## Ru(10-10)–1L WSi2N4 interface
ML-r2SCAN+rVV10 with HSE06 band edges results
remark: this method failed a lab check
electron barrier: 0.6 eV

## Hf(0001)–1L HfS2 interface
ML-r2SCAN+rVV10 with HSE06 band edges results
remark: this method failed a lab check
electron barrier: 0.4 eV